Approximate values from a learned model (not simulated directly)

Crystal & Space group & Case & Theory & Remark & Result \\
\hline
O$_{6}$S$_{2}$Zr & P2$_{1}$ & - & ML-r2SCAN meta-GGA & - & high-frequency dielectric constant ε$_{∞}$ 3.18 \\
tungsten oxide (WO$_{3}$) & Cmcm & (010) slab, from the bulk band edges & ML-HSE06 hybrid DFT & - & VBM depth below vacuum 8.85 eV \\
B$_{3}$C$_{3}$Nd & Pm$\bar{3}$n & - & ML-r2SCANh & without LO-TO splitting & highest-frequency Γ mode without LO–TO splitting 1259 1/cm \\
MgZnSiO4 & R3 & Sc on Mg's site & ML-HSE06 hybrid DFT & further charges may be stable & E(+/0) - E$_{VBM}$ 5.22 eV \\
amorphous 40.8Al$_{2}$O$_{3}$–54.9ZrO$_{2}$–4.2HfO$_{2}$ (mol%) & - & - & ML-r2SCAN meta-GGA & a learned potential made the glass & low-frequency dielectric constant 14.8 \\
a-Ge$_{11}$Sb$_{3}$S$_{70}$Te$_{16}$ & - & - & ML-HSE06 hybrid DFT & a learned potential made the glass & predicted band gap E$_{g}$ excluding band-tail states 2.21 eV \\
a-Si$_{0.86}$Al$_{0.14}$O$_{0.477}$N$_{0.969}$ & - & - & ML-r2SCAN+rVV10 & a learned potential made the glass & ΔE$_{form}$ -1.65 eV per atom \\
W$_{7}$V intermetallic & Im$\bar{3}$m & Vac$_{V}^{0}$ center, V-rich & ML-r2SCAN meta-GGA & - & ΔE$_{f}$ 3.94 eV \\